Surrogate-model predictions

Task: estimate the ML-predicted r2SCAN result for Cd on interstitial sites in the 0 charge state in α-Al2O3.
Answer: kinetic barrier to long-range diffusion 1.26 eV